ML estimates for materials that may not exist:

Ra4CeW3O12 (space group R-3m) / ML-r2SCAN+U (remark: without LO-TO splitting) / highest zone-center phonon frequency: 784 cm-1
LiGe2InSe2O2 (space group No. 1) / ML-r2SCAN+rVV10 / shear modulus: 18.2 GPa
Nb3LaS6(3-1-21) surface (space group No. 148) / ML-r2SCAN meta-GGA / surface energy: 0.66 J/m2
CeTiO4 (space group R3m), (11-23) surface / ML-r2SCAN meta-GGA / ionization energy: 6.88 eV
GaAs0.375P0.5Sb0.125/GaAs heterostructure on In0.4375Ga0.5625P(001) / ML-HSE06+SOC (remark: this method failed a lab check) / electron barrier from the first layer into the second: -0.26 eV
Fe2LaSrAs2 (space group No. 164) / ML-r2SCAN meta-GGA / shear modulus: 39.8 GPa
Y9C4B (space group P63/mmc) / ML-r2SCAN meta-GGA / plasma frequency: 1.48 eV
crystalline OsRu/Al2O3 / ML-r2SCAN meta-GGA (remark: a learned potential made the glass; this method failed a lab check) / effective work function: 4.93 eV
GePTe (space group No. 61), temperature: 300 / ML-r2SCAN meta-GGA / mean lattice thermal conductivity with one isotope of each element at 300 K by the Boltzmann equation in r2SCAN: 2.50 W/(m K)
ScSnTe2 (space group No. 164) / ML-r2SCAN+rVV10 / shear modulus: 20.7 GPa
Rb2NaCrO4 (space group P-1) / ML-r2SCAN+U / shear modulus: 16.9 GPa
As2Te3 (space group No. 165) / ML-r2SCAN meta-GGA / electronic permittivity by r2SCAN: 31.7